Al2ZnAu9 (Pnma, no. 62)
functional: ML-r2SCAN meta-GGA
resistivity times mean free path along best axis: 11.9 ×10⁻¹⁶ Ω m²

Cd0.8125Zn0.1875Se/Zn0.875Mg0.125S0.125Se0.875 interface, (001) orientation, at the in-plane lattice constant of ZnSe
functional: ML-HSE06 with spin–orbit coupling
predicted first layer's gap: 1.40 eV

MgMoO4 (I41/a, no. 88)
functional: ML-r2SCAN meta-GGA
electron Frohlich coupling: 5.2

CuGeO3 (R-3, no. 148)
functional: ML-r2SCAN shifted to the HSE06 gap
refractive index at long wavelengths: 1.69